SrMg2(AsO4)2 (P-3), at 300 K by ML-r2SCAN → frequency below which phonons contribute 90% of κ_L 208 cm-1
Sn3(V2O7)2 (P21/c), at 300 K by ML-r2SCAN → frequency below which phonons contribute 90% of κ_L 178 cm-1
Cu2Si2CBr2O4 (P-1), T/K = 300 by ML-r2SCAN → frequency below which phonons contribute 90% of κ_L 323 cm-1
HgMoO4 (P-1), at 300 K by ML-r²SCAN+U → frequency below which phonons contribute 90% of κ_L 283 cm-1
NaMg4P3 (P4/mmm), T/K = 300 by ML-r2SCAN → frequency below which phonons contribute 90% of κ_L 275 cm-1
C6H12MgO14P2 (P-1), T/K = 300 by ML-r2SCAN → frequency below which phonons contribute 90% of κ_L 196 cm-1
Ca(OH)F (P212121), at 300 K by ML-r2SCAN → frequency below which phonons contribute 90% of κ_L 198 cm-1
C9H12Cu2N8O3 (P-1), T/K = 300 by ML-r2SCAN → frequency below which phonons contribute 90% of κ_L 130 cm-1
Ca6SnO8 (Fm-3m), T/K = 300 by ML-r2SCAN → frequency below which phonons contribute 90% of κ_L 209 cm-1
MgLu2SnO6 (R3), T/K = 300 by ML-r2SCAN → frequency below which phonons contribute 90% of κ_L 112 cm-1
trirhenium nonachloride (R-3m), T/K = 300 by ML-r²SCAN+rVV10 → frequency below which phonons contribute 90% of κ_L 50.8 cm-1
EuBr2 (I41md), at 300 K by ML-r²SCAN+rVV10 → frequency below which phonons contribute 90% of κ_L 98 cm-1
KCsLuNbO5 (P4/nmm), T/K = 300 by ML-r2SCAN → frequency below which phonons contribute 90% of κ_L 353 cm-1
La2Mg2SbPO2 (Amm2), T/K = 300 by ML-r2SCAN → frequency below which phonons contribute 90% of κ_L 249 cm-1
Y4CdCu2GeS10 (P-1), T/K = 300 by ML-r2SCAN → frequency below which phonons contribute 90% of κ_L 93 cm-1
Y5Ta2O12 (Pmn2_1), T/K = 300 by ML-r²SCAN+U → frequency below which phonons contribute 90% of κ_L 156 cm-1
AgTaUO6 (Cm), T/K = 300 by ML-r2SCAN → frequency below which phonons contribute 90% of κ_L 396 cm-1
HfMg6Te4O4 (Pbam), at 300 K by ML-r2SCAN → frequency below which phonons contribute 90% of κ_L 223 cm-1
CuAu2F8 (I422), at 300 K by ML-r2SCAN → frequency below which phonons contribute 90% of κ_L 123 cm-1
Ba3CaS4 (Cmmm), T/K = 300 by ML-r²SCAN+rVV10 → frequency below which phonons contribute 90% of κ_L 98 cm-1
PuVCl5 (P2_1/m), T/K = 300 by ML-r²SCAN+U+rVV10 → frequency below which phonons contribute 90% of κ_L 94 cm-1
Cs3Mg2Zn3As5 (P4/nmm), at 300 K by ML-r2SCAN → frequency below which phonons contribute 90% of κ_L 116 cm-1
Ni3O2F4 (P4_2/mnm), T/K = 300 by ML-r²SCAN+U → frequency below which phonons contribute 90% of κ_L 204 cm-1
K(H2)(SH) (Pmc21), at 300 K by ML-r²SCAN+rVV10 → frequency below which phonons contribute 90% of κ_L 117 cm-1